Estimates, from a fitted model

For each compound: ML-estimated bulk modulus [GPa]; ML-estimated formation enthalpy [eV/atom]; ML-estimated thermal conductivity κ [W m⁻¹ K⁻¹]
CdZn2, 56 -0.01 100
EuTiO3Br0.04Cl0.96, 93 -3.24 3.2
Ti3Gd2La2O12, 156 -3.64 1.5
Rb3In7, 21.5 -0.23 0.9
SeS2, 10.8 0.00 2.2
Ni0.04Cu1.96O, 115 -0.60 4.6
AlCdNa4P3, 36.6 -0.59 1.7
MoN2, 333 -0.25 56
Sr12InH4C18 (Im-3), 51 -0.27 2.6
BiTlEuP3O12, 93 -2.39 2.5
ZnCS3, 29.1 -0.33 1.7
HoC4B, 134 -0.17 34
Ag4Al8Yb, 95 -0.20 30
Li2RbSb, 17.7 -0.62 2.3
CuFe2, 136 0.09 57
B3I7, 9.8 -0.10 2.0
NiVB, 252 -0.55 21
CeAsO3, 107 -2.74 2.4
FeMg2O4, 147 -2.42 6.3
Ga6P, 59 -0.13 17
Nd2Mn3Br4O4 (Cmce), 47.2 -2.42 1.9
RbCd13FePd, 54 -0.06 15
Ho2Sr6Si4O9, 80 -2.70 1.3
Zn0.5Mn0.5SiN2, 196 -1.03 12
Bi2K3Br9, 13.8 -1.29 0.33
Cu0.2Cd0.8S, 61 -0.67 3.4
RhIn3Zn2ErCe10, 45.2 -0.43 0.73
BiTa7Te6O31, 64 -2.19 1.6
HoPd4As2, 133 -0.78 7.9
F2, 4.01 -0.22 2.3
SrMg3As4O14, 89 -2.22 2.6
Si0.93Al0.07O1.972H0.016, 71 -3.12 5.5